formula & symmetry & theory & result \\
\hline
La(111) deposited on Al$_2$O$_3$(0001) (corundum type) & - & ML-r2SCAN+rVV10 with HSE06 band edges & n-type Schottky barrier height 3.51 eV \\
orthorhombic Si$_4$Ag$_4$Sn$_8$Ru$_9$ & #25 & ML-DFT (r2SCAN) & unscreened plasma frequency 2.71 eV \\